{"formula": "Na5Li10Sc3S12", "sg": "Pmmn", "xc": "ML-r2SCAN+rVV10 and r2SCAN", "Fröhlich coupling constant α for holes": 3.3}
{"formula": "LaLiOTe", "sg": "P4/nmm", "xc": "ML-r2SCAN meta-GGA", "Fröhlich coupling constant α for holes": 2.10}
{"formula": "natroxalate (NaCO2)", "xc": "ML-r2SCAN meta-GGA", "Fröhlich coupling constant α for holes": 11.8}
{"formula": "Ag2BiAlS4", "sg": "Pmn2_1", "xc": "ML-r2SCAN meta-GGA", "Fröhlich coupling constant α for holes": 1.48}
{"formula": "Li2ZrSe3", "sg": "P1", "xc": "ML-r2SCAN meta-GGA", "Fröhlich coupling constant α for holes": 1.64}
{"formula": "Rb2YF5", "sg": "Pnma", "xc": "ML-r2SCAN meta-GGA", "Fröhlich coupling constant α for holes": 25.4}
{"formula": "RbIn3Mo2O8(OH)6", "sg": "R-3m", "xc": "ML-r2SCAN meta-GGA", "Fröhlich coupling constant α for holes": 5.4}
{"formula": "Si5O6", "sg": "Immm", "xc": "ML-r2SCAN+rVV10 and r2SCAN", "Fröhlich coupling constant α for holes": 1.95}
{"formula": "Na2ZrS3", "sg": "C2/m", "xc": "ML-r2SCAN meta-GGA", "Fröhlich coupling constant α for holes": 2.46}
{"formula": "Sr4CaMgP2N2", "sg": "Cmc2_1", "xc": "ML-r2SCAN+rVV10 and r2SCAN", "Fröhlich coupling constant α for holes": 1.66}
{"formula": "BaSnS3", "sg": "P2_13", "xc": "ML-r2SCAN+rVV10 and r2SCAN", "Fröhlich coupling constant α for holes": 2.76}
{"formula": "Cs2Rb3Al5F15", "sg": "P-1", "xc": "ML-r2SCAN meta-GGA", "Fröhlich coupling constant α for holes": 19.1}